Estimates, from a fitted model

Columns: ML-estimated Debye temperature [kelvin]; ML-estimated modulus of elasticity [GPa]; ML-estimated melting point T_m [K]; ML-estimated shear modulus [gigapascals]; ML-estimated heat of formation [eV/at.]
In₂Ti₅Si | 380 160 1800 60 -0.43
B2RuPt2C | 360 250 1500 98 -0.14
Co₂Zr₂O₇ | 570 270 2100 104 -2.63
PtSn₂Eu | 200 80 1500 32.0 -0.84
Ho2.36RhN2.64 | 350 190 2000 75 -1.45
CuFeGdTe₃ | 190 57 1300 22.2 -0.74
SbS | 200 37 870 15.5 -0.27
Ga₃TaNbTi | 370 210 1800 81 -0.42
Pd₃Na₂S₄ | 240 47 1000 17.8 -0.70
Ca₀.₇Sr₀.₃Co₁.₈₇As₂ | 270 110 1400 42.0 -0.63
CaGe₁₂Ir₄ | 250 90 1300 32.9 -0.32
Co₈.₇Fe₀.₃S₈ | 420 150 1500 60 -0.50
Y₀.₂₅Ho₀.₇₅ | 190 63 1600 25.4 -0.08
AlRuGe | 400 220 1600 87 -0.50
FeMnPO | 470 190 1500 76 -1.17
Pb₄Cd₂Na₃F₁₅ | 240 53 950 20.8 -2.49
orthorhombic Ni₂GeSe₄ (space group #62) | 250 79 1100 30.3 -0.38
Na0.7Ag0.3NO3 (space group Pbca) | 270 26 510 10.1 -0.74
RbAl(CO3)2 | 460 90 1100 34.8 -2.22
tetragonal RhGa₂ (space group #123) | 350 170 1200 64 -0.56
ScNbSnSiHf | 330 190 2000 73 -0.74
NbEuS₂ | 290 120 1900 46.9 -1.67
hexagonal Co₅Si₃ (space group #193) | 510 260 1600 95 -0.45
Ba₀.₈₅Pt₄As₇.₂Hf₄.₈ | 230 130 1900 47.9 -1.00
LaNi₂P₁.₇₃Ge₀.₂₇ | 410 180 1700 67 -1.00
Hf₃P₃Ni₄ | 390 240 2000 92 -1.05
Ge12Hf2Ho9Pt15 | 240 130 1800 48.2 -1.08
Co₄CaSi₃ | 530 230 1700 90 -0.51
Cu₄La₃Si₄ | 370 140 1600 56 -0.60
hexagonal Ta₂V₃.₄₆Si₀.₅₄ (space group #194) | 370 220 2200 84 -0.23
Fe₂TmSi₂ | 410 190 1800 73 -0.61
Cu₂YGdSr₂O₇ | 410 170 1900 68 -2.73